None of the values below was calculated or measured; each is a machine-learned estimate of what the named method would yield. Some random noise has been added.

Within the ML-estimated HSE approximation, the binding energy of the complex (neutral defects, > 0 is attractive) for the S-O pair (S_Ge–O_i) in diamond-cubic germanium (Fd-3m, cubic) takes the value 1.0 eV.
This section concerns interstitial Na next to interstitial Ru in diamond cubic Si (Fd-3m), whose complex binding energy (neutral defects, energy released on pairing) in ML-estimated HSE is 0.64 eV.
Entry for one platinum atom in an interstitial position added to a vacant site bordered by two B in substitutional positions in diamond cubic silicon: ML-estimated HSE capture energy (drop in energy on adding one neutral interstitial to the neutral cluster) = about 4.7 eV.
The ML-estimated HSE interstitial trapping energy for the vacancy-centred C2V cluster in Ge after capturing interstitial hydrogen (remark: all defects neutral) is 3.30 eV.
Turning to Zn on a lattice site next to Ni at an interstitial site in Si (silicon), the ML-estimated HSE binding energy (positive if they attract) (between neutral defects) amounts to 1.9 eV.
For the total cluster binding energy for the dopant-decorated vacancy P3AlV in Si (remark: all defects neutral), the ML-estimated HSE value is 6.29 eV.
Turning to a single hydrogen interstitial added to the vacancy-dopant cluster As3V in α-Ge, the ML-estimated HSE interstitial binding energy (relative to the existing neutral cluster and a distant neutral interstitial, positive if bound) amounts to 2.2 eV.
For the binding energy of the complex (energy released on pairing) for neutral defects of the Sc(Si)–Fᵢ complex in elemental silicon, ML-estimated HSE yields 2.04 eV.
For Co on Si's site next to interstitial Sc in zinc-blende SiGe (F-43m, an ordered alloy), we find the ML-estimated HSE binding energy for neutral defects (positive means attraction) to be 2.09 eV.
Evaluating the total binding energy (energy released on assembling the neutral cluster from isolated neutral defects) for the vacancy-dopant cluster Si2P2V in α-Ge with ML-estimated HSE gives 3.3 eV.
Going by ML-estimated HSE, the E_b (neutral defects, > 0 is attractive) for a substitutional Fe dopant paired with a substitutional In dopant (Fe_Ge–In_Ge) in α-germanium should be 0.1 eV.
